- amorphous SiO2/HfO2 with an oxide layer of 50% In and 50% Ni: ML-r²SCAN (remark: a learned potential made the glass; this method failed a lab check; the HfO2 is largely crystalline) threshold-voltage change (ΔV_TH) -0.26 V
- amorphous SiO2/HfO2 with an oxide layer of 75% Mo and 25% Ta: ML-r²SCAN (remark: a learned potential made the glass; this method failed a lab check; the HfO2 is largely crystalline) threshold-voltage change (ΔV_TH) -0.27 V